Approximate values from a learned model for possibly hypothetical materials:

ML-HSE06 gives Co3Rh2Pt (P-1) an estimated band-gap energy of 0.00 eV.
ML-r2SCAN+rVV10 with HSE06 band edges predicts that the Ho(10-11) [P63/mmc]/KH(110) [Fm-3m] interface (remark: this method failed a lab check; 4f levels left out) has an electron Schottky barrier of 0.61 eV.
ML-r2SCAN gives Ca6Mg2Zn2Ga3Ag5Ir4 (P1) a bulk modulus K of 68 GPa.
ML-r2SCAN gives the Zn8Ge3As3Pd3Pt2(20-1) surface (P21/c) a WF of 4.62 eV.